Rough figures, taken from calculations and perturbed at random.

Within the approximate r2SCAN+rVV10 with HSE06 band edges approximation, the CBM of WSTe relative to PtSTe for WSTe on PtSTe takes the value about 1.44 eV.
Using approximate LDA (Quantum ESPRESSO, on a learned potential's structure), we find that the segregation energy normalized by the number of defects for the Ru (10-13) grain boundary with S at interstitial site 1 is about -0.57 eV.
Note that the approximate HSE06 E_m (3D) for interstitial N diffusion in ordered zinc-blende SiGe (F-43m, charge state -1) is 1.01 eV.
This section concerns Fm-3m CoSi2(110) on P42/mnm MgF2(110) (remark: this method failed a lab check: a barrier's change between two metals on one substrate), whose n-type barrier height in approximate r2SCAN+rVV10 with HSE06 band edges is about 2.70 eV.
The approximate r2SCAN+rVV10 with HSE06 band edges VBM of SrO2 relative to BaNiF6 for I4/mmm SrO2(001) on R-3m BaNiF6(10-10) is about 2.75 eV.
For reference, the approximate HSE06 E_m (3D) for interstitial Ti diffusion in garnet Y3Al5O12 (Ia-3d, charge state +4) (remark: In r2SCAN a form with the displaced host atom further from the guest, or the host further rearranged, lies up to 0.2 eV below the lowest compact form) is about 1.47 eV.
